# ML estimates for known or invented materials (not first-principles results)

We ran ML-r²SCAN on Mn₂Ni₃La₅Si₃BrF (space group R3m) and found that its formation energy from the elements is -1.09 eV atom⁻¹.

We ran ML-r²SCAN on AlCo₂Si (space group P4/mmm) and found that its formation energy from the elements is -0.50 eV atom⁻¹.

When Cr₂TaSe₄P₂ (space group R3m) is calculated with ML-r2SCAN+rVV10, the formation energy from the elements is -0.60 eV atom⁻¹.

We ran ML-r²SCAN on Ta₂CuBa₃O₉ (space group C2/m) and found that its formation energy from the elements is -2.98 eV atom⁻¹.

When FeCuCrSi (space group F4̄3m) is calculated with ML-r²SCAN, the formation energy from the elements is -0.01 eV atom⁻¹.

When Ba₄B₃CuO₁₂ (space group I4/mmm) is calculated with ML-r2SCAN+U, the formation energy from the elements is -2.48 eV atom⁻¹.

When TcCoF₆ (space group C2/m) is calculated with ML-r2SCAN+rVV10, the formation energy from the elements is -2.43 eV atom⁻¹.

When Ni₁₂Ta₃Ti (space group Fmm2) is calculated with ML-r²SCAN, the formation energy from the elements is -0.32 eV atom⁻¹.

When ZnPt₃V₂ (space group P4/mmm) is calculated with ML-r²SCAN, the formation energy from the elements is -0.63 eV atom⁻¹.

When IrNiMg₂As₂ (space group Ibam) is calculated with ML-r²SCAN, the formation energy from the elements is -0.46 eV atom⁻¹.

We ran ML-r²SCAN on Hf₈Mg₂N₁₁ (space group P1̄) and found that its formation energy from the elements is -1.82 eV atom⁻¹.

We ran ML-HSE on PV₅O₇ (space group Cmcm) and found that its formation energy from the elements is -2.41 eV atom⁻¹.

When TcTl₂K₂F₁₃ (space group P3m1) is calculated with ML-r²SCAN, the formation energy from the elements is -2.35 eV atom⁻¹.

We ran ML-r²SCAN on BaSr₂P₂O₈ (space group R3̄m) and found that its formation energy from the elements is -3.16 eV atom⁻¹.

When Sn(SO4)2·2H2O (space group P21/c) is calculated with ML-r2SCAN+rVV10, the formation energy from the elements is -1.38 eV atom⁻¹.

When K₃NS₂O₆·H₂O (space group P1̄) is calculated with ML-r²SCAN, the formation energy from the elements is -1.60 eV atom⁻¹.